Estimated by a model fitted to DFT

formula & functional & remark & result \\
\hline
Pm-3m YZn(111) on P63/mmc Ti2AlC(0001) & surrogate r2SCAN+rVV10 & - & work of interfacial separation 3.18 J/m² \\
In(001)/MnF2(100) interface & surrogate r2SCAN+rVV10 & this method failed a lab check: work of separation & work of interfacial separation 0.4 J/m² \\
TiGe2(111)/cubic C(110) interface & surrogate r2SCAN+rVV10 & this method failed a lab check: work of separation & work of interfacial separation 3.04 J/m² \\
VP(10-10)/PdSb2(100) interface & surrogate r2SCAN+rVV10 & - & work of interfacial separation 1.35 J/m² \\
Ru(0001)/PbBrF(001) interface & surrogate r2SCAN+rVV10 & this method failed a lab check: work of separation & work of interfacial separation 0.64 J/m² \\
P63/mmc WS2(0001) on F-43m GaP(100) & surrogate r2SCAN+rVV10 & - & work of interfacial separation 0.31 J/m² \\
P63/mmc Pm(0001) on Cmcm BaPd(010) & surrogate r2SCAN+rVV10 & - & work of interfacial separation 1.32 J/m² \\
CoPt(100)/Ca2Si(001) interface & surrogate r2SCAN+rVV10 & this method failed a lab check: work of separation & work of interfacial separation 3.18 J/m² \\
K(111)/Y3TaO7(110) interface & surrogate r2SCAN+rVV10 & this method failed a lab check: work of separation & work of interfacial separation 0.65 J/m² \\
RuAl(110)/rutile-structured ZnF2(110) & surrogate r2SCAN+rVV10 & this method failed a lab check: a work of adhesion's change between two substrates & work of separation (WoS) 0.86 J/m² \\
δ-NbN(100)/PbClF(001) interface & surrogate r2SCAN+rVV10 & this method failed a lab check: work of separation & work of interfacial separation 0.57 J/m² \\
Cmcm CaAg(010) on Fm-3m LaBi(100) & surrogate r2SCAN+rVV10 & - & work of interfacial separation 0.9 J/m² \\
tetragonal MoO2(100)/NbGe2(10-11) interface & surrogate r2SCAN+rVV10 & - & work of interfacial separation 1.55 J/m² \\
PrCd(100)/Cu2ZnGeSe4(101) interface & surrogate r2SCAN+rVV10 & this method failed a lab check: work of separation & work of interfacial separation 3.06 J/m² \\
Fddd Sc2S3(001) on R-3m RbNdO2(10-14) & surrogate r2SCAN+rVV10 & - & work of interfacial separation 0.84 J/m² \\
TiTe2(0001)/Ga3PO7(11-20) interface & surrogate r2SCAN+rVV10 & this method failed a lab check: work of separation & work of interfacial separation 0.26 J/m² \\
Fe2B(001)/ScNbO4(110) interface & surrogate r2SCAN+rVV10 & this method failed a lab check: work of separation & work of interfacial separation 1.45 J/m² \\
TaN(10-11) (P-62m)/ZrW2(100) interface & surrogate r2SCAN+rVV10 & - & work of interfacial separation 4.27 J/m² \\
PdCu3(100)/VRh3(100) interface & surrogate r2SCAN+rVV10 & - & work of interfacial separation 5.02 J/m² \\
MgAu(100)/AuSn(10-10) interface & surrogate r2SCAN+rVV10 & - & work of interfacial separation 1.73 J/m² \\
Fd-3m YNi2(111) on I4/mmm HfH2(101) & surrogate r2SCAN+rVV10 & - & work of interfacial separation 2.42 J/m² \\
Si(110)/Ga2Te5(101) interface & surrogate r2SCAN+rVV10 & - & work of interfacial separation 1.46 J/m² \\
I41md NbP(101) on F-43m ZnSe(110) & surrogate r2SCAN+rVV10 & this method failed a lab check: work of separation & work of interfacial separation 1.07 J/m² \\
LaRu2(100)/tetragonal ZrO2(100) interface & surrogate r2SCAN+rVV10 & this method failed a lab check: work of separation & work of interfacial separation 2.08 J/m² \\